Q: What does ML-r2SCAN give for the ZnCdCu4Ge2O8 (0 1 0) surface (P2/c)?
A: The surface energy is 0.7 J/m2.

Q: What does ML-r2SCAN+rVV10 give for the VFeSe2 (1 1 2) surface (P-4m2)?
A: The surface energy is 0.7 J/m2.